Estimated by a model fitted to DFT

{"compound": "tetragonal ZrO2", "system": "mobile interstitial La [+3]", "method": "estimated r2SCAN", "kinetic barrier to long-range diffusion [eV]": 2.32}